# ML estimates (not first-principles results)

Formula & Space group & System & Method & Remark & Result \\
\hline
Hf5Pb2N4 & #164 & - & ML-r2SCAN+rVV10 & - & modulus of elasticity in shear 60 GPa \\
In0.1875Al0.125Ga0.6875As/Al0.8125Ga0.1875As0.875Sb0.125 heterojunction grown on Al0.25Ga0.75As(001) & - & - & ML-HSE06 + SOC & this method failed a lab check & conduction-band offset (Al0.8125Ga0.1875As0.875Sb0.125 minus In0.1875Al0.125Ga0.6875As) 0.2 eV \\
ScNi2Sb3Pd5Se & #38 & - & ML-DFT-r2SCAN & - & unscreened plasma frequency 3.5 eV \\
Al0.0625Ga0.9375As0.5P0.5/Cd0.1875Mg0.8125S0.4375Se0.5625 heterojunction grown on Zn0.625Cd0.375Se(001) & - & - & ML-HSE06 + SOC & this method failed a lab check & conduction-band offset (Cd0.1875Mg0.8125S0.4375Se0.5625 minus Al0.0625Ga0.9375As0.5P0.5) 0.1 eV \\
non-crystalline Al2O3-SiO2-B2O3 (35.1 mol% Al2O3 and 14.2 mol% B2O3, balance SiO2) & - & - & ML-r2SCAN with HSE06's shift & a learned potential made the glass; this method failed a lab check & estimated Tauc gap 6.5 eV \\
I4/mcm Ni2B(101) on Pnma BiI3(100) & - & - & ML-r2SCAN+rVV10 with HSE06 band edges & this method failed a lab check & electron barrier height 0.3 eV \\
face-centered cubic Au & - & dilute solid solution of ruthenium & ML-DFT-r2SCAN & - & ΔH_sol (elemental solute reference) 1.4 eV \\
GeSi2N4 & P63/m & - & ML-DFT-r2SCAN & - & compression modulus 231 GPa \\
CuW2B3 (0001) surface & #166 & - & ML-DFT-r2SCAN & - & meta-GGA (r2SCAN) adsorption energy for *F -0.5 eV \\
Be3ZnTe4 & P3m1 & - & ML-DFT-r2SCAN & - & optical dielectric constant calculated with r2SCAN 7.0 \\
ZnHg2Cs2Te4 & #72 & - & ML-DFT-r2SCAN & - & isotropic average of the lattice thermal conductivity tensor at 300 K without isotopic disorder (phonon Boltzmann equation, r2SCAN meta-GGA) 0.3 W/mK \\
TaGe2 on H-terminated diamond(110) & - & - & ML-r2SCAN with HSE06 band edges & this method failed a lab check & electron barrier height 4.9 eV \\